Surrogate-model predictions

Within estimated hybrid DFT (HSE06), the Li-F pair ($\mathrm{Li_{Hf}}$–$\mathrm{F_{i}}$) in monoclinic hafnium(IV) oxide is found to have an E$_{bind}$ (isolated defects minus complex) for neutral defects of 0.63 eV.